formula  space group  theory  remark  predicted bandgap energy [eV]
Sr7Al14TcO10 (strontium aluminum technetium oxide)  P4  ML-HSE  -  0.00
Ba4AsBr3  Cmmm  ML-HSE  -  0.00
Sr2TeF2  I4/mmm  ML-HSE  -  3.12
NiMn3Br8 (nickel manganese bromide)  R-3m  ML-HSE  -  3.14
Ca4Gd3ZnCu3S11  P213  ML-GW (G0W0 from r2SCAN)  -  2.80
Ra2U2O7 (radium uranium oxide)  Imma  ML-HSE  -  3.52
KCoBr4 (potassium cobalt bromide)  P2/c  ML-HSE  -  1.55
Cs5AsS4F2  Amm2  ML-HSEsol  -  3.39
Ba2Ce3Te8 (barium cerium telluride)  C2/m  ML-HSE  -  1.03
Ba2RhAuN (barium rhodium gold nitride)  P4/mmm  ML-HSE  -  0.00
YMg2Cd8AgTe12  R3m  ML-HSE  -  1.71
Ti2H6KO10P2V2  P-1  ML-HSE  -  2.17
Mg2Zn8SiO12  Pcca  ML-HSE  -  3.27
ordered Mg0.5Hg0.5Se0.5S0.5  P3m1  ML-HSE  -  1.22
C22H14N4O4  P-1  ML-HSE  -  2.85
RbCsS (rubidium cesium sulfide)  Pnma  ML-HSE  -  3.31
Ca6Se5 (calcium selenide)  C2/m  ML-HSE  -  0.06
Ba2AlTaO6 (barium aluminum tantalate)  Fm-3m  ML-evGW0  -  5.96
C26H30O19  C2  ML-HSE  -  4.55
Tl2Ni4SnF14  C2/m  ML-HSE  -  5.01
Y4Zn4Te6IrAu3  Fdd2  ML-HSE  -  0.81
Ga2GeSe4  I222  ML-HSE  -  1.85
ScYS3 (scandium yttrium sulfide)  Pnma  ML-HSE  -  2.72
RaSrNdSbO6  F-43m  ML-HSE  4f levels left out  5.38
C6H2O2Cl4·3H2O  P-1  ML-HSE  -  4.89
CuBe2GaS4 (copper beryllium gallium sulfide)  I-42m  ML-HSE  -  3.35
C5F12AlN  R3  ML-HSE  -  7.06
ordered Sr0.5Ca0.5Zn15Te8S8  P3m1  ML-HSE  -  1.75
Ag2ZnPS4  I-4  ML-GW (G0W0 from r2SCAN)  -  2.17
PbGe17O36  I-4  ML-HSE  -  4.24
Tm4S3 (thulium sulfide)  Pm-3m  ML-HSE  4f levels left out  0.00
Zr6B4AsN3  P3m1  ML-HSE  -  0.00